Machine-learning estimates, not calculations

Q: What does ML-estimated HSE06 give for the S_N-Te_N pair in wurtzite GaN?
A: The binding energy of the neutral pair is -0.39 eV.

Task: estimate the surrogate HSE06 result for Te on O's site next to interstitial F in alpha-quartz SiO2 in P3221.
Answer: pair binding energy (Te_O(0) + F_i(0) → Te_O–F_i(0)) 2.44 eV

Q: What does surrogate HSE06 give for Ta substituting for Cu immediately neighbouring Ga substituting for Cu in Cu2O in Pn-3m?
A: The E_B (neutral) is -0.14 eV.

Task: estimate the ML-HSE06 result for the Li_Al-Zn_Al complex in rhombohedral perovskite LaAlO3.
Answer: stabilization energy of the pair in Li_Al(-1) + Zn_Al(-1) → Li_Al–Zn_Al(-2) 0.04 eV

Q: What does ML-predicted HSE06 give for one W atom in place of a host Ga atom paired with C substituting for Ga at nearest-neighbour distance in zinc-blende GaP?
A: The energy gain upon C_Ga(+1) + W_Ga(0) → C_Ga–W_Ga(+1) is 0.42 eV.

Q: What does ML-predicted HSE06 give for a Be_Ti substitution paired with tantalum substituting for titanium in rutile TiO2?
A: The binding energy (positive if they attract) (Be_Ti(-2) + Ta_Ti(0) → Be_Ti–Ta_Ti(-2)) is 0.16 eV.

Task: estimate the ML-HSE06 result for a nearest-neighbor pair of Ru replacing a C atom and substitutional Ga on the Si sublattice in 4H-SiC.
Answer: binding energy associated with Ga_Si(-1) + Ru_C(0) → Ga_Si–Ru_C(-1) 0.55 eV

Q: What does surrogate HSE06 give for a single In atom replacing C immediately neighbouring Al substituting for C in diamond (C)?
A: The binding energy (positive if they attract) (Fermi level at the valence band's top) is 4.56 eV.